Neural-network predictions for real and hypothetical materials (not first-principles results):

Be2PN3 in Pnma, #62 was studied in ML-DFT-r2SCAN (remark: without LO-TO splitting), where its maximum zone-center phonon frequency (no LO-TO splitting) equals 1109 cm⁻¹.